Estimates, from a fitted model

# ML-estimated formation enthalpy [eV atom⁻¹]; ML-estimated Debye temperature [K]; ML-estimated bulk modulus K [gigapascals]; ML-estimated volume per atom [Å³]
Er2TiIn, -0.35 230 64 24.6
TaSmGe3, -0.62 320 116 19.08
AuI3, -0.06 100 13.0 37.5
Ba3Dy2O6, -3.35 300 94 18.36
KGeAsO5, -1.89 420 71 13.93
Al9In2Sb8P3, -0.33 300 61 27.3
MgH2SeO5, -1.51 440 47.9 10.55
Ta2H15N6F7, -1.20 320 22.5 8.84
Rb6Na3La3LuCl21, -2.47 190 19.2 30.9
NbGa0.9Cu1.1, -0.25 390 165 14.56
Ag2BaGaF7, -2.62 260 58 14.59
GdYO3, -3.86 440 144 14.51
Cs2Rb6Ag2Pb3Cl22, -1.53 150 17.3 31.2
O18Ta3Y3Yb4, -3.68 420 158 12.65
Mg(GaH4)2, 0.00 270 11.8 13.66
Si0.11Ge0.89, -0.04 380 77 22.3
Li1.41In0.59, -0.26 280 27.6 18.73
KBCl4, -1.58 180 10.4 26.4
TlCoF4, -2.10 240 47.7 14.43
KSrBr3, -2.31 160 18.3 35.3
Tb2FeBr8, -1.74 150 21.1 30.0
Li4H6Se2O11, -1.42 360 25.8 10.89
Sr7F12Br2, -3.99 330 67 17.26
Hg3N2O6, -0.29 140 28.6 15.45